Estimated by a model fitted to DFT

With estimated HSE06, we obtain for a nearest-neighbor pair of rhenium at a silicon site and carbon in place of one nitrogen atom in β-Si3N4 [P63/m] a binding energy (positive if they attract) (Fermi level at the valence band's top) of -0.75 eV.
With estimated HSE06, we obtain for Br_i(+1) in hexagonal La2O3 a migration barrier of 1.17 eV.
Calculations on a Ge_Ga substitution paired with a Cu atom at an interstitial site in wurtzite GaN [P63mc] with ML-predicted HSE06 (remark: shallow levels aren't counted) yield a +2/0 thermodynamic level below the CBM of 0.65 eV.
With estimated HSE06, we obtain for Be on Mo's site next to O on S's site in bulk 2H-MoS2 (remark: shallow levels aren't counted) a ε(0/-1) above the valence band maximum of 0.33 eV.
Calculations on the nearest-neighbour configuration of Pt substituting for C and Ge substituting for C in diamond (C) with ML-predicted HSE06 (remark: shallow levels aren't counted) yield a ε(0/-1) above the valence band maximum of 3.18 eV.
Calculations on N at a site normally held by O immediately neighbouring one F atom in place of a host O atom in cuprite (Cu2O) with ML-predicted HSE06 yield a binding energy (positive if they attract) (Fermi level at the conduction band's bottom) of -0.38 eV.
Calculations on the -1 state of diffusing Ta interstitials in zinc-blende AlAs with ML-estimated HSE06 yield a migration barrier of 1.79 eV.
With ML-estimated HSE06, we obtain for a single Li atom replacing Mg and Te at a site normally held by O side by side in rock-salt MgO a binding energy of the +3 complex of 3.12 eV.